Machine-learning estimates, not calculations

TmMg (110) (Pm-3m)/BaAg5 (10-10) (P6/mmm); ML-estimated r2SCAN+rVV10; work of separation 2.08 J/m²
Au (111) (Fm-3m)/CdP2 (010) (Pna21); ML-estimated r2SCAN+rVV10 (remark: this method failed a lab check: work of separation); work of separation 0.96 J/m²
P63/mmc Dy(0001) on Fm-3m HfO2(111); ML-estimated r2SCAN+rVV10 (remark: this method failed a lab check: work of separation); work of separation 2.1 J/m²
P63/mmc ZrNi3(10-10) on P-62m TaN(10-10); ML-estimated r2SCAN+rVV10; work of separation 4.81 J/m²